formula; space group; method; equivalent Debye temperature for the first phonon frequency moment [K]
Ba3ScSbTeS3; No. 147; ML-r2SCAN meta-GGA; 260
ZrFeCoAl; No. 216; ML-r2SCAN meta-GGA; 431